# A fitted model's guesses for real and hypothetical materials (not calculations)

We ran ML-r2SCAN+U on Ca14NiVO16 in Pmmm and found that its formation energy per atom is -3.08 eV per atom. When the (0001) surface of AgAu3Se8 in R-3 is calculated with ML-r2SCAN+rVV10, the specific surface energy is 0.31 J/m². We ran ML-r2SCAN+rVV10 on the scheelite-type HfGeO4 (001)/cubic CaS (100) interface, coincidence cell 2 (remark: this method failed a lab check) and found that its interfacial work of separation is 0.61 J/m². We ran ML-r2SCAN+rVV10 on CuZnIn in Imma and found that its formation energy per atom is 0.00 eV per atom. We ran ML-r²SCAN on Sc4AuGaC2 in P-6m2 and found that its formation energy per atom is -0.68 eV per atom. When BaCo2B4O10 in R32 is calculated with ML-r²SCAN, the ε∞ (r2SCAN) is 4.62. When MnRuO4 in I4_1md (calculated at 300 K) is calculated with ML-r2SCAN+U, the κL (isotopically pure) is 32.1 W/mK. We ran an ML model of the study of a defect (r2SCAN, against HSE06's band edges) on Hf on Bi's site in Bi2(SeO3)2(SeO4) in C2/c (remark: further charges may be stable) and found that its formation energy of the defect with the Fermi level at mid-gap, under growth conditions that favour it is 1.51 eV. When CoGaTeO6 in P-31c is calculated with ML-r2SCAN+U, the elastic shear modulus is 106 GPa. When InAs0.5625P0.4375/In0.0625Ga0.9375As0.0625Sb0.9375 on GaSb(001) is calculated with ML-HSE06 + spin-orbit coupling (remark: this method failed a lab check), the valence-band offset (InAs0.5625P0.4375 minus In0.0625Ga0.9375As0.0625Sb0.9375) is -0.65 eV. When I-42d CuAlS2(110) on R-3m Al4C3(0001) is calculated with ML-r2SCAN+rVV10 with HSE06 band edges, the valence-band offset (CuAlS2 minus Al4C3) is -0.57 eV. We ran ML-r²SCAN on Ce3PtIn11 in P4/mmm and found that its bulk modulus B0 is 62 GPa. We ran ML-r2SCAN+rVV10 on NiPd2Se3 in P2_1/m and found that its elastic shear modulus is 18.5 GPa. We ran ML-r2SCAN+rVV10 with HSE06 band edges on the Cr_Hf defect in HfCr2O8 in P-31c (remark: further charges may be stable) and found that its ε(1-/0) − Ev is 2.19 eV. When K2La2Ti3O10 in I4/mmm is calculated with ML-r2SCAN+U (remark: without LO-TO splitting), the maximum zone-center phonon frequency (no LO-TO splitting) is 860 cm-1. When a (101)-oriented scheelite-type SmVO4 surface (from the bulk band edges) is calculated with ML-r²SCAN (remark: 4f levels left out), the ionization potential (IP) is 6.01 eV.